Surrogate-model predictions

## wurtzite AlN, W at a site normally held by Al immediately neighbouring one As atom in place of a host Al atom
ML-estimated HSE06 results
defect-pair binding energy for As_Al(+1) + W_Al(+1) → As_Al–W_Al(+2): 0.14 eV